Surrogate-model predictions

SnO, interstitially diffusing Ti carrying total charge +3, tetragonal; ML-predicted HSE06; migration barrier 1.05 eV
wurtzite GaN, first-neighbour pair formed by Cd on the Ga sublattice and an extra Ni atom between lattice sites; estimated HSE06; complex binding energy for total charge +1 1.38 eV
monoclinic ZrO2, K on Zr's site next to N on O's site; ML-HSE06 (remark: shallow levels aren't counted); +4/+3 thermodynamic level (from VBM) 0.92 eV
rutile GeO2 (P42/mnm), Sn on Ge's site next to interstitial vanadium (V, which isn't a vacancy); ML-estimated HSE06 (remark: shallow levels aren't counted); trap level E_t − E_v (+2/+1) 2.78 eV
Si2N2O (Cmc21), nearest-neighbour configuration of Ga occupying one Si site and a vacancy on the Si sublattice; ML-predicted HSE06 (remark: shallow levels aren't counted); ε(+1/0) referenced to the valence band edge 0.86 eV
cubic CaF2, Si occupying one Ca site and one Ti atom in place of a host Ca atom side by side; ML-estimated HSE06; pair binding energy (Si_Ca(-2) + Ti_Ca(0) → Si_Ca–Ti_Ca(-2)) 1.23 eV
diamond cubic Si, substitutional Zn on the Si site in the first coordination shell of the Na interstitial; estimated HSE06; binding energy (positive if they attract) (Zn_Si(-1) + Na_i(+1) → Zn_Si–Na_i(0)) 0.75 eV
2H-WSe2 (P63/mmc), Zn-on-W substitution immediately neighbouring one O atom in place of a host Se atom; estimated HSE06 (remark: shallow levels aren't counted); ε(-2/-3) above the valence band maximum 1.21 eV
WS2 (P63/mmc), migration of interstitial Te, bulk 2H, charge +2; ML-r2SCAN; rate-limiting migration barrier 1.12 eV
wurtzite AlN, Sb_Al substitutional defect as a nearest neighbour of one Sc atom in place of a host Al atom; surrogate HSE06; reaction energy gain for Sb_Al(-2) + Sc_Al(0) → Sb_Al–Sc_Al(-2) 0.56 eV
monoclinic HfO2, In on Hf's site next to interstitial K; estimated HSE06 (remark: shallow levels aren't counted); transition level above valence band (0/-2) 5.55 eV
β-Ga2O3, W_Ga-O_i complex; ML-estimated HSE06; charge-conserving binding energy for W_Ga(+1) + O_i(0) → W_Ga–O_i(+1) 1.45 eV
Al2O3, Bi interstitial [+1], corundum; ML-predicted r2SCAN; rate-limiting migration barrier 1.78 eV
cuprite Cu2O, Cl on O's site next to Ge on Cu's site; estimated HSE06; binding energy for Cl_O(+1) + Ge_Cu(+1) → Cl_O–Ge_Cu(+2) -0.84 eV
wurtzite ZnO (P63mc), Zr occupying one Zn site directly beside Ni at a site normally held by Zn; estimated HSE06; binding energy of the +2 complex -0.03 eV
SiO2, Ge_int [+4], α-quartz; surrogate r2SCAN; migration barrier 0.68 eV